We used a machine-learned model to estimate what the named method would give for every value below; these are not calculations or measurements. Some random noise has been added.

If you need the pair binding strength (energy by which the neutral pair lies below its separate neutral constituents) for a complex of one O atom in an interstitial position and an extra C atom between lattice sites at nearest-neighbour separation in bixbyite In2O3, ML-predicted HSE06 gives 3.4 eV.
The pair stabilization energy (energy saved by combining two neutral defects into a neutral complex) that ML-predicted HSE06 assigns to a single Ag atom replacing C paired with a single Co interstitial at nearest-neighbour distance in diamond is 4.8 eV.
Evaluating the defect-defect binding energy for interstitial H adjacent to the C interstitial in rutile GeO2 (remark: all defects neutral) with ML-predicted HSE06 gives 1.8 eV.
Property: binding energy (drop in energy from two distant neutral defects to one neutral pair); system: the nearest-neighbour pair of the Hf adatom and the Pd_Mo substitutional defect in monolayer MoSe2; ML-predicted HSE06 value: about 3.3 eV.
The short answer is that the ML-predicted HSE06 defect-pair binding energy (all species neutral, positive for attraction) for the Bi_O substitutional defect immediately neighbouring interstitial Cr in La2O3 (P-3m1) is 3.52 eV.
Estimated pairing energy (isolated neutral defects minus neutral pair, positive if bound) for substitutional Ta on the W site as a nearest neighbour of one F atom in an interstitial position in WSe2 (P63/mmc) (ML-predicted HSE06): 0.87 eV.
ML-predicted HSE06 predicts the neutral-pair binding energy for a complex of Ru substituting for Cu and the N_O substitutional defect at nearest-neighbour separation in cuprite Cu2O to be 1.9 eV.
Next is one Ni atom in an interstitial position paired with Br occupying one O site at nearest-neighbour distance in MgO, where ML-predicted HSE06 puts the binding energy (energy released when two neutral defects form a neutral pair) at 0.21 eV.
With ML-predicted HSE06, the binding energy (energy released when two neutral defects form a neutral pair) for Bi on the Si sublattice with Sc at an interstitial site as its nearest neighbour in HfSiO4 is 3.72 eV.
Applied to the nearest-neighbour pair of the V_Sb defect and an interstitial B atom in GaSb (F-43m), ML-predicted HSE06 gives the binding energy (neutral pair relative to its separate neutral parts, positive if bound) as 3.61 eV.
The ML-predicted HSE06 value of the defect-defect binding energy for HfZrO4 (Pc) with substitutional N on the O site sitting right next to the Zr vacancy (remark: all defects neutral) is 2.42 eV.
Within ML-predicted HSE06, the pair binding strength (energy by which the neutral pair lies below its separate neutral constituents) for the 1NN complex of Fe occupying one B site with Ni on the B sublattice in bulk hexagonal BN comes to 0.1 eV.
